Surrogate-model predictions for real and hypothetical materials (not simulated directly):

ML-DFT-r2SCAN run on Al16Rh7Sc6 (#225) finished: interband contribution to ε2 at 5 eV = 8.7
ML-DFT-r2SCAN run on Co7Pd (P-6m2) finished: interband contribution to ε2 at 5 eV = 4.61
ML-DFT-r2SCAN run on Y3PtO (Cmcm) finished: interband contribution to ε2 at 5 eV = 6.51
ML-DFT-r2SCAN run on LaMgHgZn (F-43m) finished: interband contribution to ε2 at 5 eV = 5.41
ML-DFT-r2SCAN run on Rh2AlAs (P21/m) finished: interband contribution to ε2 at 5 eV = 10.5
ML-DFT-r2SCAN run on In5Al15Lu3Yb (#12) finished: interband contribution to ε2 at 5 eV = 4.50
ML-DFT-r2SCAN run on AlIr3 (#166) finished: interband contribution to ε2 at 5 eV = 8.12
ML-DFT-r2SCAN run on Ca2Pd8P (#123) finished: interband contribution to ε2 at 5 eV = 5.78
ML-DFT-r2SCAN run on BiSnCu5 (#123) finished: interband contribution to ε2 at 5 eV = 6.74
ML-DFT-r2SCAN run on InAgNi4 (#216) finished: interband contribution to ε2 at 5 eV = 6.66
ML-DFT-r2SCAN run on Sc3As2S (#71) finished: interband contribution to ε2 at 5 eV = 8.6
ML-DFT-r2SCAN run on Ti4SbAs2Se (#10) finished: interband contribution to ε2 at 5 eV = 9.4
ML-DFT-r2SCAN run on Ir3Rh5 (#123) finished: interband contribution to ε2 at 5 eV = 4.18
ML-DFT-r2SCAN run on MgCo2Ba (#194) finished: interband contribution to ε2 at 5 eV = 3.48
ML-DFT-r2SCAN run on Hf4YC4 (#131) finished: interband contribution to ε2 at 5 eV = 7.74
ML-DFT-r2SCAN run on Sn7Ni2Y3 (#65) finished: interband contribution to ε2 at 5 eV = 7.97
ML-DFT-r2SCAN run on Y3ZnAl2 (P4/mmm) finished: interband contribution to ε2 at 5 eV = 4.61
ML-DFT-r2SCAN run on MnAl4SiAu11 (#164) finished: interband contribution to ε2 at 5 eV = 4.96
ML-DFT-r2SCAN run on Sr2Pt7ZnP3 (I-4m2) finished: interband contribution to ε2 at 5 eV = 6.47
ML-DFT-r2SCAN run on AlGa2Y2 (#127) finished: interband contribution to ε2 at 5 eV = 8.05
ML-DFT-r2SCAN run on PdAg4Cu (#123) finished: interband contribution to ε2 at 5 eV = 4.14
ML-DFT-r2SCAN run on Co18Cd4Sc2B3 (#62) finished: interband contribution to ε2 at 5 eV = 6.80
ML-DFT-r2SCAN run on Sr3Ir2Ga4 (C2/m) finished: interband contribution to ε2 at 5 eV = 4.76
ML-DFT-r2SCAN run on Rh6Cr5Sb (#139) finished: interband contribution to ε2 at 5 eV = 7.83
ML-DFT-r2SCAN run on Bi2ZnMg7As2 (#139) finished: interband contribution to ε2 at 5 eV = 6.63
ML-DFT-r2SCAN run on TiNi5 (Cmmm) finished: interband contribution to ε2 at 5 eV = 6.81
ML-DFT-r2SCAN run on Nb4AlBa2O9 (#123) finished: interband contribution to ε2 at 5 eV = 3.74
ML-DFT-r2SCAN run on Sn2Pd2Eu (#129) finished: interband contribution to ε2 at 5 eV = 6.73
ML-DFT-r2SCAN run on Zn2Ni9Nb (#123) finished: interband contribution to ε2 at 5 eV = 7.20
ML-DFT-r2SCAN run on NiCo10Al4Ta (#99) finished: interband contribution to ε2 at 5 eV = 7.83
ML-DFT-r2SCAN run on Sn4GaMn3O6 (#2) finished: interband contribution to ε2 at 5 eV = 4.86
ML-DFT-r2SCAN run on Mo4AlSnC2 (P-6m2) finished: interband contribution to ε2 at 5 eV = 12.3